Machine-learning estimates, not calculations

argutite (germania), sodium interstitial paired with gallium incorporated on the germanium sublattice (Na_i–Ga_Ge); ML-predicted DFT-HSE06; binding energy of the complex (energy released on pairing) for (Ga_Ge–Na_i)^0 formed from Ga_Ge^-1 + Na_i^+1: 0.53 eV
hexagonal lanthana, vacancy-assisted diffusion of substitutional lithium on lanthanum sites, net charge -5; ML-estimated DFT-r2SCAN; migration barrier: 1.24 eV